ML-r²SCAN gives Sr2AlSi2Se6 [No. 14] an electronic permittivity of 5.60.
ML-r2SCAN+rVV10 with HSE06 band edges gives substitutional N on the Te site in Ag2MgSiTe4 [No. 121] (Δμ at the growth limit of lowest defect ΔHf) (remark: further charges may be stable) a formation energy with Fermi level in mid gap of 2.91 eV.
ML-r²SCAN predicts that Zn8Ba3O11 [No. 9] has an electronic permittivity by r2SCAN of 4.08.
ML-r²SCAN predicts that SrAu2 [No. 74] has a shear modulus of 19.0 GPa.
ML-r²SCAN predicts that the (001) surface plane of C3H5AgOS2 [No. 14] has a surface energy of 0.12 J/m².
ML-r²SCAN predicts that a film of largely disordered Pt3Zr on a-HfSiO4, interfacial oxygen 2 nm⁻² (remark: a learned potential made the glass; this method failed a lab check) has an effective work function of 4.88 eV.
ML-r2SCANh predicts that BaLa2Al2Po2O11 [No. 81] (remark: without LO-TO splitting) has a top optical phonon of 781 cm⁻¹.
ML-r²SCAN predicts that MgNb5GeN4 [No. 129] has an estimated band gap of 0.00 eV.
ML-r²SCAN gives Sc2Nb2Cr6O17 [No. 9] an energy of formation of -2.79 eV per atom.
ML-r²SCAN predicts that CaTi31C16O16 [No. 8] has an estimated band gap of 0.00 eV.
ML-r²SCAN gives HfZr7Sn12Pd4 [No. 99] a shear modulus of 54 GPa.
ML-r2SCAN+rVV10 with HSE06 band edges predicts that SnS2 monolayer/TaSe2 (remark: this method failed a lab check) has an electron barrier of 0.65 eV.
ML-r²SCAN predicts that PdSn/InGaAs2(110) has an interface energy of 0.74 J/m².
ML-r²SCAN gives non-crystalline Y0.45Si0.38Al0.17OxNy (N/(N+O) = 0.37) (remark: a learned potential made the glass) an estimated gap with tail states of 3.34 eV.
ML-r2SCAN+rVV10 predicts that amorphous silicon strontium oxynitride (Si0.86Sr0.14O1.07N0.527) (remark: a learned potential made the glass) has a formation energy of -2.33 eV/atom.
ML-r²SCAN predicts that Sc4HfP5 [No. 139] has a bulk modulus of 113 GPa.